{"compound": "Mg2TlUCl6", "space_group": "Pmmn, no. 59", "method": "ML-r2SCAN+U", "magnetisation [T]": 0.145}
{"compound": "Cu16Cd7RuSi8Te8Se24", "space_group": "Cm, no. 8", "method": "ML-r2SCAN+rVV10", "magnetisation [T]": 0.004}
{"compound": "CaCdCrO(PO4)2", "space_group": "Pnma", "method": "ML-r2SCAN+U", "magnetisation [T]": 0.075}
{"compound": "Cu6NiGeSe8", "space_group": "F-43m, no. 216", "method": "ML-r²SCAN", "magnetisation [T]": 0.029}